# Output of a DFT surrogate for possibly hypothetical materials (not first-principles results)

Compound  Space group  Theory  Remark  Highest zone-center phonon [cm⁻¹]
SnGa2O4  Fd-3m  ML-r2SCAN+U  without LO-TO splitting  692
Ge3MgPd4Sr2  P-4m2  ML-r²SCAN  without LO-TO splitting  235
Cr2S3Sb3ScSe6  P2_1/m  ML-r2SCAN+rVV10  without LO-TO splitting  347
Ag2F8Ni3  C2/m  ML-r2SCAN+U  without LO-TO splitting  448
LaPO3  Pm  ML-r2SCAN+D4  without LO-TO splitting  930
AgBiMo2O8  C2/m  ML-HSE  without LO-TO splitting  941
CdIn2CoSiRuO10  R3  ML-r2SCAN+U  without LO-TO splitting  775
MoSeO4  Ima2  ML-HSEsol  without LO-TO splitting  935
Bi8Cr3MoO24  P2_12_12  ML-r2SCAN+U  without LO-TO splitting  1008
Al3CuO11Sn4  Pmn2_1  ML-r²SCAN  without LO-TO splitting  856
Ga2MgO4  Pnma  ML-r²SCAN  without LO-TO splitting  746
TbGaO3  Pnma  ML-r²SCAN  without LO-TO splitting  678
ErF7Pt  P2_1/c  ML-r²SCAN  without LO-TO splitting  669
Sr3Ca2O5  Cmmm  ML-HSE  without LO-TO splitting  480
GaPSi6  R3m  ML-r²SCAN  without LO-TO splitting  516
AcO9P3  C222_1  ML-r²SCAN  without LO-TO splitting  1299
Ba4Ca12O19Ru3  Cm  ML-r²SCAN  without LO-TO splitting  602
O5S2Sr  P-1  ML-r²SCAN  without LO-TO splitting  1175
Cu2GaPd4Sr  R-3m  ML-r²SCAN  without LO-TO splitting  235
AgAlTe4Zn2  P-42m  ML-r2SCAN+rVV10  without LO-TO splitting  319
AuPRe  P-62m  ML-r²SCAN  without LO-TO splitting  422
FeLaSi2  Cmcm  ML-r²SCAN  without LO-TO splitting  377
O6S2Sn  P2_1/c  ML-r2SCAN+U  without LO-TO splitting  1076
PbW(SeO3)2  Cmc21  ML-r2SCAN+U  without LO-TO splitting  928